Q: What does ML-r²SCAN+rVV10 give for cubic Ra4TiP4 (P-43n) (evaluated at temperature T = 300 K)?
A: The 100 × τ_4ph⁻¹/τ_total⁻¹ for heat-carrying modes is 7.

Task: estimate the ML-r²SCAN+rVV10 result for rhombohedral ReBr3 (R-3m) (evaluated at temperature T = 300 K).
Answer: 100 × τ_4ph⁻¹/τ_total⁻¹ for heat-carrying modes 11

Q: What does ML-r²SCAN+rVV10 give for rhombohedral Bi2Te3 (R-3m) (evaluated at temperature T = 300 K)?
A: The 100 × τ_4ph⁻¹/τ_total⁻¹ for heat-carrying modes is 8.

Task: estimate the ML-r²SCAN+U result for monoclinic Zn2NiTa2O8 (C2/c) (evaluated at temperature T = 300 K).
Answer: 100 × τ_4ph⁻¹/τ_total⁻¹ for heat-carrying modes 6

Q: What does ML-r²SCAN+U give for monoclinic CoGaO3 (C2) (evaluated at temperature T = 300 K)?
A: The 100 × τ_4ph⁻¹/τ_total⁻¹ for heat-carrying modes is 2.6.

Task: estimate the ML-r2SCAN meta-GGA result for orthorhombic Ba3In2N4 (Pnna) (evaluated at temperature T = 300 K).
Answer: 100 × τ_4ph⁻¹/τ_total⁻¹ for heat-carrying modes 11

Task: estimate the ML-r2SCAN meta-GGA result for orthorhombic CaSeO4 (Pnma) (evaluated at temperature T = 300 K).
Answer: 100 × τ_4ph⁻¹/τ_total⁻¹ for heat-carrying modes 17

Task: estimate the ML-r²SCAN+rVV10 result for Pb2SeS (R3m) (at 300 K).
Answer: 100 × τ_4ph⁻¹/τ_total⁻¹ for heat-carrying modes 16

Task: estimate the ML-r²SCAN+U+rVV10 result for triclinic NiAs2F12 (P1) (evaluated at temperature T = 300 K).
Answer: 100 × τ_4ph⁻¹/τ_total⁻¹ for heat-carrying modes 19

Task: estimate the ML-r²SCAN+U result for CoAl2O4 (Imma) (at 300 K).
Answer: 100 × τ_4ph⁻¹/τ_total⁻¹ for heat-carrying modes 2.5

Q: What does ML-r²SCAN+U give for triclinic GaMnAsO4 (P-1) (evaluated at temperature T = 300 K)?
A: The 100 × τ_4ph⁻¹/τ_total⁻¹ for heat-carrying modes is 7.

Q: What does ML-r2SCAN meta-GGA give for triclinic BaMg2Al3Si3H3 (P1) (evaluated at temperature T = 300 K)?
A: The 100 × τ_4ph⁻¹/τ_total⁻¹ for heat-carrying modes is 8.

Q: What does ML-r²SCAN+rVV10 give for hexagonal Cs6Si2MoAs4P4 (P63mc) (evaluated at temperature T = 300 K)?
A: The 100 × τ_4ph⁻¹/τ_total⁻¹ for heat-carrying modes is 10.

Task: estimate the ML-r2SCAN meta-GGA result for hexagonal ordered MgSe0.5S0.5 (P63/mmc) (evaluated at temperature T = 300 K).
Answer: 100 × τ_4ph⁻¹/τ_total⁻¹ for heat-carrying modes 9

Q: What does ML-r²SCAN+rVV10 give for orthorhombic CsKS (Pnma) (evaluated at temperature T = 300 K)?
A: The 100 × τ_4ph⁻¹/τ_total⁻¹ for heat-carrying modes is 14.

Q: What does ML-r²SCAN+rVV10 give for CsRb2Na3Se3 (Immm) (at 300 K)?
A: The 100 × τ_4ph⁻¹/τ_total⁻¹ for heat-carrying modes is 13.

Q: What does ML-r²SCAN+U give for orthorhombic NiScAlO4 (Imma) (evaluated at temperature T = 300 K)?
A: The 100 × τ_4ph⁻¹/τ_total⁻¹ for heat-carrying modes is 2.9.

Q: What does ML-r²SCAN+rVV10 give for monoclinic TiPS2 (Pm) (evaluated at temperature T = 300 K)?
A: The 100 × τ_4ph⁻¹/τ_total⁻¹ for heat-carrying modes is 5.5.

Task: estimate the ML-r2SCAN meta-GGA result for triclinic Na2S2O7 (P-1) (evaluated at temperature T = 300 K).
Answer: 100 × τ_4ph⁻¹/τ_total⁻¹ for heat-carrying modes 29

Q: What does ML-r²SCAN+rVV10 give for orthorhombic Sr2CaSbAs (Cmc21) (evaluated at temperature T = 300 K)?
A: The 100 × τ_4ph⁻¹/τ_total⁻¹ for heat-carrying modes is 10.

Task: estimate the ML-r²SCAN+rVV10 result for rhombohedral ordered Sr0.625Ca0.375S (R-3m) (evaluated at temperature T = 300 K).
Answer: 100 × τ_4ph⁻¹/τ_total⁻¹ for heat-carrying modes 6

Task: estimate the ML-r2SCAN meta-GGA result for orthorhombic Y2ZrO4S (Pbcm) (evaluated at temperature T = 300 K).
Answer: 100 × τ_4ph⁻¹/τ_total⁻¹ for heat-carrying modes 4.4

Task: estimate the ML-r2SCAN meta-GGA result for orthorhombic ZnGeAsP (I212121) (evaluated at temperature T = 300 K).
Answer: 100 × τ_4ph⁻¹/τ_total⁻¹ for heat-carrying modes 8

Q: What does ML-r²SCAN+rVV10 give for orthorhombic LaF3 (Cmcm) (evaluated at temperature T = 300 K)?
A: The 100 × τ_4ph⁻¹/τ_total⁻¹ for heat-carrying modes is 11.

Task: estimate the ML-r²SCAN+U result for rhombohedral SnCuF6 (R-3) (evaluated at temperature T = 300 K).
Answer: 100 × τ_4ph⁻¹/τ_total⁻¹ for heat-carrying modes 13

Task: estimate the ML-r2SCAN meta-GGA result for rhombohedral Bi2VTe4 (R-3m) (evaluated at temperature T = 300 K).
Answer: 100 × τ_4ph⁻¹/τ_total⁻¹ for heat-carrying modes 8

Task: estimate the ML-r2SCAN meta-GGA result for α-BaCu2S2 (evaluated at temperature T = 300 K).
Answer: 100 × τ_4ph⁻¹/τ_total⁻¹ for heat-carrying modes 16

Q: What does ML-r2SCAN meta-GGA give for orthorhombic GaAsTe4 (Cmmm) (evaluated at temperature T = 300 K)?
A: The 100 × τ_4ph⁻¹/τ_total⁻¹ for heat-carrying modes is 10.

Q: What does ML-r2SCAN meta-GGA give for orthorhombic CaGaB3O7 (Cmme) (evaluated at temperature T = 300 K)?
A: The 100 × τ_4ph⁻¹/τ_total⁻¹ for heat-carrying modes is 10.

Q: What does ML-r2SCAN meta-GGA give for tetragonal SrCaCuO3 (P-4m2) (evaluated at temperature T = 300 K)?
A: The 100 × τ_4ph⁻¹/τ_total⁻¹ for heat-carrying modes is 7.

Q: What does ML-r2SCAN meta-GGA give for NaCa3Gd(PO4)3F (P-3) (at 300 K)?
A: The 100 × τ_4ph⁻¹/τ_total⁻¹ for heat-carrying modes is 16.

Q: What does ML-r²SCAN+U give for rhombohedral K4AlFe3O8 (R32) (evaluated at temperature T = 300 K)?
A: The 100 × τ_4ph⁻¹/τ_total⁻¹ for heat-carrying modes is 20.